Estimates, from a fitted model

Columns: ML-estimated highest phonon frequency [wavenumbers]; ML-estimated enthalpy of formation from the elements [eV/atom]; ML-estimated volume per atom [Å³]; ML-estimated Debye θ [K]
Mn$_{0.98}$Sb$_{0.603}$Bi$_{1.407}$O$_4$ 656 -1.54 15.74 255
Pb0.34Al0.06Sn0.4In0.2Te (Fm-3m) 75.2 -0.35 32.2 170
Al2TeO6 854 -2.48 9.53 808
Bi$_{0.8556}$P$_{0.0744}$Te 181 -0.17 33.2 144
Zr$_{0.97}$Mn$_{0.03}$ 189 -0.06 23.0 268
LiFe$_{0.2}$Mn$_{0.8}$PO$_4$ 1155 -2.50 10.82 560
Ba$_2$ZnTeO$_6$ 717 -2.36 13.65 382
Ag$_2$P$_3$ 440 -0.06 18.96 265
Hf$_3$F$_2$ (P4/mbm, #127) 347 -1.94 16.04 293
LaMnPb 183 -0.47 26.7 186
O$_9$RbSi$_3$V 1172 -2.85 14.05 501
ordered K$_{0.5}$Li$_{0.5}$CAs 1440 0.12 24.5 198
AlVNbO6 (P42nm) 904 -2.92 10.28 666
Sr$_2$Fe$_{0.388}$Cu$_{0.582}$Te$_{0.89}$O$_6$ 749 -2.24 12.47 402
KTa(SnO$_3$)$_3$ (P$\bar{6}$c2, #188) 889 -2.23 15.14 368
Sr$_2$Fe$_{0.59}$Ni$_{0.41}$Te$_{0.91}$O$_6$ 756 -2.31 12.45 420
EuO$_6$ 1251 -1.11 14.48 242
Ca3Si4C2 864 -0.32 18.30 498
Y$_6$SO$_{12}$ (R$\bar{3}$, #148) 911 -3.55 13.30 499
Li$_2$Cu(CrO$_4$)$_2$ 932 -1.78 11.82 413
Ba$_{0.95}$Mg$_{0.05}$Si$_2$ (Pnma, #62) 503 -0.46 28.5 287
MnMg$_{13}$ 288 0.01 22.5 384
Sr3FeTa2O9 829 -3.09 12.86 412
SrAlHC (P3m1, #156) 1619 -0.40 14.72 495
DyNbGe 231 -0.71 20.6 286
Sr(BBr4)2 662 -1.16 30.3 132
TaTlSi3O9 1187 -2.87 14.81 401
BeAl1.9917Cr0.0067Fe0.0014Ga0.0002O4 (Pnma) 908 -3.42 8.12 1054
Cd$_2$Sn 109 -0.01 25.5 176
CaMg$_{0.96}$Fe$_{0.04}$SiO$_4$ 962 -3.31 12.35 625
Sm$_2$MnCuO$_6$ 634 -2.72 11.39 413
Gd$_3$GeVO$_9$ 874 -3.16 12.75 399